Estimates, from a fitted model

For each compound: ML-estimated highest Raman-active frequency [cm⁻¹]; ML-estimated melting temperature T_m [K]; ML-estimated Youngs modulus [GPa]; ML-estimated formation enthalpy [eV/atom]; ML-estimated room-temperature thermal conductivity [W/(m K)]
Co₀.₉Eu₀.₁B₆ (space group Pm3̄m) is 1163 2100 340 -0.19 24
CuPb₅Se₄N₄O₁₂ is 1097 900 46.3 -0.73 1.1
TiFeBi₀.₇₁Nd₀.₂₉PbO₆ is 719 1400 126 -2.14 1.6
KAl₂H₇ is 1821 600 37.3 -0.17 4.7
Sr2Fe0.12Ni0.88TeO6 is 755 1800 134 -2.27 2.9
CrAgTe₆P₂ (space group P2/c) is 428 870 32.9 -0.14 1.2
Rh₃Co₅Cl₁₉ is 363 740 34.8 -0.95 2.1
Na₂TiO₃ is 766 1300 89 -2.68 2.9